La12Ce2GdMg6 (space group R-3m) | ML-r²SCAN | imaginary part of the interband dielectric function at 0.75 eV 64
MgPdLa2 (space group P-3m1) | ML-r²SCAN | imaginary part of the interband dielectric function at 0.75 eV 48
tetragonal intermetallic WAl5Rh2 (space group I4/mmm, no. 139) | ML-r²SCAN | imaginary part of the interband dielectric function at 0.75 eV 14
orthorhombic ordered Mg1.5Hg0.5Mn (space group Ama2, no. 40) | ML-r²SCAN | imaginary part of the interband dielectric function at 0.75 eV 64
AcInTe (space group P4/nmm) | ML-r²SCAN+rVV10 | imaginary part of the interband dielectric function at 0.75 eV 17
cubic lanthanum silicide (La3Si7) (space group Im-3m, no. 229) | ML-r²SCAN | imaginary part of the interband dielectric function at 0.75 eV 62
orthorhombic intermetallic CoZn6Pd (space group Pmm2, no. 25) | ML-r²SCAN | imaginary part of the interband dielectric function at 0.75 eV 48
hexagonal niobium tungsten carbide (NbW2C3) (space group P-6m2, no. 187) | ML-r²SCAN | imaginary part of the interband dielectric function at 0.75 eV 13
Ca3ZrSc2Ga18 (space group P-6m2) | ML-r²SCAN | imaginary part of the interband dielectric function at 0.75 eV 64
monoclinic intermetallic Sr2CaHg (space group C2/m, no. 12) | ML-r²SCAN | imaginary part of the interband dielectric function at 0.75 eV 41
Mg2AlSnPt5 (space group Cmmm) | ML-r²SCAN | imaginary part of the interband dielectric function at 0.75 eV 39
rhombohedral intermetallic YPtPd2Ga4 (space group R-3m, no. 166) | ML-r²SCAN | imaginary part of the interband dielectric function at 0.75 eV 43